1. orthorhombic SSn (space group Pnma), I atom occupying a S lattice site: ML-r²SCAN+rVV10 with HSE06 band edges (remark: further charges may be stable) charge-state transition level (1+/0) referenced to the VBM 1.18 eV
2. hexagonal AsSc (space group P6<sub>3</sub>mc), native As interstitial: ML-r²SCAN+rVV10 with HSE06 band edges (remark: further charges may be stable) charge-state transition level (1+/0) referenced to the VBM 0.35 eV
3. triclinic N<sub>2</sub>O<sub>7</sub>W (space group P-1), O vacancy: ML-HSE06 hybrid DFT (remark: further charges may be stable) charge-state transition level (1+/0) referenced to the VBM 0.88 eV
4. orthorhombic BaMgO<sub>2</sub> (space group Cmcm), Ca atom occupying a Ba lattice site: ML-r²SCAN with HSE06 band edges (remark: further charges may be stable) charge-state transition level (1+/0) referenced to the VBM 0.56 eV
5. triclinic BaP<sub>8</sub> (space group P-1), O atom occupying a P lattice site: ML-DD-RSH-CAM (remark: further charges may be stable) charge-state transition level (1+/0) referenced to the VBM 0.51 eV
6. orthorhombic LiNb<sub>3</sub>O<sub>8</sub> (space group Cmcm), F atom occupying an O lattice site: ML-HSE06 hybrid DFT (remark: further charges may be stable) charge-state transition level (1+/0) referenced to the VBM 3.91 eV
7. BaY2O4 (space group Pnma), O vacancy: ML-r²SCAN with HSE06 band edges (remark: further charges may be stable) charge-state transition level (1+/0) referenced to the VBM 4.27 eV
8. Sc6SeO12 (space group R-3), Se vacancy: ML-r²SCAN with HSE06 band edges (remark: further charges may be stable) charge-state transition level (1+/0) referenced to the VBM 1.67 eV
9. tetragonal ordered Cd<sub>0.25</sub>Zn<sub>0.75</sub>Se (space group I-42m), Li atom occupying a Zn lattice site: ML-HSE06 hybrid DFT (remark: further charges may be stable) charge-state transition level (1+/0) referenced to the VBM 0.01 eV
10. tetragonal O<sub>5</sub>S<sub>2</sub>Sm<sub>2</sub>Ti<sub>2</sub> (space group I4/mmm), interstitial Li atom: ML-HSE06 hybrid DFT (remark: further charges may be stable; 4f levels left out) charge-state transition level (1+/0) referenced to the VBM 1.96 eV
11. triclinic K<sub>2</sub>PbS<sub>3</sub> (space group P-1), S vacancy: ML-DD-RSH-CAM (remark: further charges may be stable) charge-state transition level (1+/0) referenced to the VBM 1.28 eV
12. orthorhombic Br<sub>2</sub>Cr<sub>2</sub>SSe (space group Pmm2), Br vacancy: ML-DD-RSH-CAM (remark: further charges may be stable) charge-state transition level (1+/0) referenced to the VBM 1.22 eV
13. rhombohedral MgS (space group R3m), Al atom occupying a Mg lattice site: ML-r²SCAN with HSE06 band edges (remark: further charges may be stable) charge-state transition level (1+/0) referenced to the VBM 4.29 eV
14. monoclinic As<sub>3</sub>Sr<sub>2</sub>Zn<sub>2</sub> (space group C2/m), S atom occupying an As lattice site: ML-r²SCAN with HSE06 band edges (remark: further charges may be stable) charge-state transition level (1+/0) referenced to the VBM 0.61 eV
15. monoclinic AsCdGeP (space group Cc), interstitial H atom: ML-HSE06 hybrid DFT (remark: further charges may be stable) charge-state transition level (1+/0) referenced to the VBM 1.02 eV
16. cubic Ag<sub>2</sub>O (space group Pn-3m), Cd atom occupying an Ag lattice site: ML-HSE06 hybrid DFT (remark: further charges may be stable) charge-state transition level (1+/0) referenced to the VBM 0.96 eV
17. Nb3Sb2Te5 (space group I-43m), F on Te's site: ML-HSE06 hybrid DFT (remark: further charges may be stable) charge-state transition level (1+/0) referenced to the VBM 0.71 eV
18. RbBiBrF3 (space group P-1), F vacancy: ML-r²SCAN with HSE06 band edges (remark: further charges may be stable) charge-state transition level (1+/0) referenced to the VBM 3.13 eV
19. triclinic S<sub>9</sub>Zr<sub>2</sub> (space group P-1), interstitial H atom: ML-r²SCAN+rVV10 with HSE06 band edges (remark: further charges may be stable) charge-state transition level (1+/0) referenced to the VBM 0.72 eV
20. rhombohedral Bi<sub>2</sub>HfO<sub>6</sub>Sr (space group R3), Cu atom occupying a Hf lattice site: ML-HSE06 hybrid DFT (remark: further charges may be stable) charge-state transition level (1+/0) referenced to the VBM 0.40 eV
21. SrB2Se4 (space group Cccm), F on Se's site: ML-HSE06 hybrid DFT (remark: further charges may be stable) charge-state transition level (1+/0) referenced to the VBM 2.04 eV
22. hexagonal AsIn (space group P6<sub>3</sub>mc), Se atom occupying an As lattice site: ML-HSE06 hybrid DFT (remark: further charges may be stable) charge-state transition level (1+/0) referenced to the VBM 0.46 eV
23. LiAlW2Si3N8 (space group P63/mmc), interstitial H: ML-HSE06 hybrid DFT (remark: further charges may be stable) charge-state transition level (1+/0) referenced to the VBM 1.91 eV
24. tetragonal AlCu<sub>2</sub>InS<sub>4</sub> (space group I-42m), Si atom occupying an Al lattice site: ML-HSE06 hybrid DFT (remark: further charges may be stable) charge-state transition level (1+/0) referenced to the VBM 1.73 eV